# Values estimated by a neural network for possibly hypothetical materials (not first-principles results)

With ML-r2SCAN+rVV10 and HSE06, we obtain for CuBi6O16S2 (P-1) an optical dielectric constant of 4.30. Calculations on GeC4Cl4H10 (P21) with ML-r2SCAN yield an optical dielectric constant of 2.72. With ML-HSE06, we obtain for Ga2Mn3O8 (C2/m) an optical dielectric constant of 4.65. With ML-HSEsol, we obtain for ZnHgS4 (Cm) an optical dielectric constant of 6.32. Calculations on Sr2CoSe3O9 (P222) with ML-HSE06 yield an optical dielectric constant of 3.13. With ML-r2SCAN, we obtain for Rb2Li3F5 (Ibam) an electronic dielectric permittivity ε_el (r2SCAN meta-GGA) of 2.03. Calculations on KPH2S2 (C2/c) with ML-r2SCAN and PBEsol+U yield an optical dielectric constant of 3.35. With ML-r2SCAN, we obtain for C20H36N2O4 (P-1) an electronic dielectric permittivity ε_el (r2SCAN meta-GGA) of 2.49. Calculations on Nd6C5O6 (P-1) with ML-r2SCANh yield an optical dielectric constant of 5.16. Calculations on Ta2Sb4Ir12O39 (I-4) with ML-r2SCANh yield an optical dielectric constant of 8.3. With ML-r2SCAN and r2SCAN+rVV10, we obtain for Si2SnP6 (P6_3mc) an optical dielectric constant of 12.3. Calculations on Y2Ge2Se7 (P4_32_12) with ML-r2SCAN yield an optical dielectric constant of 7.76. With ML-r2SCAN, we obtain for V2InAgO7 (P2_1/c) an optical dielectric constant of 4.41. With ML-HSE06, we obtain for Nb2AgNdO7 (I-4m2) an optical dielectric constant of 4.31. Calculations on Co4SeS3 (Pmn2_1) with ML-r2SCAN yield an optical dielectric constant of 13.4. Calculations on GaInZn2Sb2Te2 (P1) with ML-r2SCAN yield an electronic dielectric permittivity ε_el (r2SCAN meta-GGA) of 11.2. Calculations on Sr5Nb3O12Cl (P63/m) with ML-HSE06 yield an optical dielectric constant of 3.13. Calculations on AlGa3Zn2O8 (R-3m) with ML-PBE0 yield an optical dielectric constant of 3.49. With ML-r2SCAN+rVV10 and HSE06, we obtain for ZnGdCsTe3 (Cmcm) an optical dielectric constant of 5.97. With ML-r2SCAN, we obtain for BaNaBS3 (P2_1/c) an electronic dielectric permittivity ε_el (r2SCAN meta-GGA) of 4.10. Calculations on TaRhSr2O6 (Fm-3m) with ML-HSE06 yield an optical dielectric constant of 4.95. Calculations on Ca7SnSe8 (Fm-3m) with ML-r2SCAN and r2SCAN+rVV10 yield an optical dielectric constant of 5.95. With ML-r2SCAN, we obtain for CuBS2 (P2_1) an optical dielectric constant of 8.3. Calculations on WCs2F6 (Cmcm) with ML-HSE06 yield an optical dielectric constant of 2.27.